These calculated values have been blurred a little, so none is exact.

Note on the F–N complex (F_{O}–N_{i}) in monoclinic hafnium oxide (#14) (remark: F_O–N_i can rearrange into a lower defect): metastable (2+/+) level relative to the valence band maximum with approximate PBE0 is 2.63 eV.
For the Si0.75Ge0.25/Si(001) heterostructure with an interfacial Ge or Si atom replaced by Be (1.69×10¹⁴ cm⁻²) (remark: the alloy is an ordered stand-in), the approximate r²SCAN partition energy in Si0.75Ge0.25 relative to Si is -0.32 eV.
The approximate r²SCAN value of the lowest obtained energy ΔE_min at 3.43 Å defect spacing and charge -2, measured from the closest-pair configuration for the N–Zn complex (N_{O}–Zn_{Al}) in sapphire (alumina) is about -0.4 eV.
The migration energy (E_m) for three-dimensional transport for migration of the Be_{In}–V_{In} pair in In2O3 (indium oxide) (#206, bixbyite, q = -4) (remark: The guest and the vacancy have formal charges of one sign, so they may repel, and be kept together only by the definition), according to approximate HSE06, is about 1.75 eV.
Approximate r2SCAN+rVV10 with HSE06 band edges predicts the conduction band step from ZnSiAs2 to SiS2 for orthorhombic SiS2(010) on tetragonal ZnSiAs2(100) to be 0.43 eV.
With exchange and correlation described by approximate r²SCAN, the pairing energy (positive if bound) for (V_{Ga}-V_{O})^{×} formed from V_{Ga}′′ + V_{O}^{••} for the vacancy–vacancy complex (V_{Ga}–V_{O}) in monoclinic gallium oxide (remark: v_Ga–v_O can rearrange into a lower defect; the host may rearrange around v_Ga(-2); v_Ga can rearrange into a lower defect) is 3.3 eV.
Estimated (2+/+) level relative to the valence band maximum for the La–H complex (La_{Zr}–H_{i}) in ordered Hf0.5Zr0.5O2 (#7, ordered alloy phase) (remark: the host may rearrange around La_Zr–H_i(+2)) (approximate PBE0): about 0.85 eV.
Applied to TaB2 on α-Ga2O3(0001) (remark: this method failed its lab check), approximate r2SCAN with HSE06 band edges gives the E_F − E_v at the interface as 4.22 eV.
Going by approximate HSE06, the pairing energy (positive if bound) for neutral defects for the P–H complex (P_{C}–H_{i}) in C (carbon) (#227) should be 3.35 eV.
The approximate HSE06 conduction band step from Si to Si0.5Ge0.5 for the Si0.5Ge0.5/Si(110) interface (remark: the alloy is an ordered stand-in) is -0.02 eV.
In the case of orthorhombic LaAsTe(101) on cubic La2Hf2O7(110), the conduction band step from La2Hf2O7 to LaAsTe from approximate r2SCAN+rVV10 with HSE06 band edges is -2.45 eV.
The short answer is that the approximate r2SCAN (VASP, relaxed, force limit: 0.015) ΔΦ_Bn for Se substituting for Si in the amorphous Ti0.50(Si,Ge)0.50 film of a contact to Si0.5Ge0.5 (sample 4, site 1, 4 Ti and 3 Si neighbors) is about 0.02 eV.
Note that the approximate r²SCAN maximum saddle-point energy of jumps in which the solute moves for migration of the Cd_{Zn}–V_{Zn} pair in ZnO (zinc oxide) (#186, wurtzite, q = -2) is 0.25 eV.
The E_c − E_F at the interface for MgIn/H-terminated diamond(111) (remark: this method failed its lab check), according to approximate r2SCAN with HSE06 band edges, is 4.9 eV.
As for La on Hf's site next to N on O's site in HfO2 (Pca21), the metastable (0/-) level relative to the valence band maximum with approximate HSE06 comes out at about 2.2 eV.
Entry for the Ge–Mg complex (Ge_{Al}–Mg_{Al}) in wurtzite aluminum nitride: approximate HSE06 (0/2-) level relative to the valence band maximum = about 5.15 eV.
Note on Cu_i at the Al0.25Ga0.75N/GaN(0001) heterointerface (2.85×10¹⁴ cm⁻²): energy to transfer the dopant from the GaN interior to the interface with approximate HSE06 is about 0.0 eV.
